Estimates, from a fitted model

For each compound: ML-estimated incompressibility [GPa]; ML-estimated shear modulus [GPa]; ML-estimated Debye temperature [K]; ML-estimated volume per atom [Å³ per atom]
TeSiO4 is 54, 39.4, 402, 13.09
Ta0.874Nb0.046As is 180, 100, 381, 17.35
CaTiSe3 (Pnma) is 58, 26.4, 254, 23.1
Zn0.08Mg0.92O is 160, 119, 868, 9.35
Y2Ag4O5 (Fddd) is 100, 31.0, 271, 15.05
RbNiH3 is 28, 16.2, 257, 13.04
RbLiTiO3 is 64, 33.4, 400, 13.93
Ba2FePO6 is 110, 51, 395, 13.95
CaTiH6 is 51, 34.2, 545, 8.65
Ag2SiTeO6 is 90, 32.2, 322, 12.58
Lu2Se3 (lutetium(III) selenide) is 55, 28.7, 216, 27.0
Ca0.85Fe0.15O is 120, 69, 578, 13.54
CSe is 6.6, 3.92, 123, 25.8
K2Sb (Pnma) is 16, 7.7, 176, 39.2
Pb3MgTa2O9 is 110, 62, 327, 13.38
CrFeBi6Te4O21 is 58, 30.3, 269, 14.88
Zr5Sn3P is 120, 74, 326, 20.7
Pb0.85Sr0.15F2 is 60, 23.6, 226, 16.82
LiCd (P212121) is 35, 15.8, 224, 18.52
Dy4Se3S4 is 66, 30.5, 242, 23.7
LiPrGaBrO3 is 78, 40.5, 358, 15.24
Sn(Ti3S4)2 is 80, 48.8, 400, 17.72
F2PTcO6 is 19, 12.9, 259, 13.86
Nb2BSe is 180, 102, 456, 14.91